Estimates, from a fitted model

Columns: ML-estimated band gap [electron volts]; ML-estimated point of fusion [K]; ML-estimated volume per atom [Å³ per atom]
As1 Ga1 La4 Se9 (#92): 1.50, 1416, 26.5
Sc0.1Ga0.9N (scandium gallium nitride): 3.46, 2115, 11.80
Hf3Ti2O10: 3.57, 2306, 11.35
F4 Se5 Sr3 Ti2: 0.95, 1334, 20.3
In0.92Au0.08PF6: 4.93, 434, 16.44
FeSi0.8Ge0.2: 0.11, 1517, 11.46
ordered Ba0.25Ca0.75O: 5.49, 2534, 15.69
Ge2 Mn1 N2 S2: 2.85, 1343, 17.08
Fe0.3In1.7PO5: 2.91, 1512, 12.60
AlAs0.09Sb0.91: 1.61, 1277, 28.3
ZnCu2Si0.84Sn0.16S4: 2.59, 1353, 18.50
As1 Cu2 Hg1 S1 Se3 (#8): 0.93, 888, 22.3
Rb3 Sb1 Te4 (#217): 1.25, 822, 42.2
AlZnGaSe4 (aluminum zinc gallium selenide): 2.93, 1408, 23.8
As4 Mn3 O9: 3.35, 1047, 14.41
Hg3Se2F2: 2.37, 786, 20.7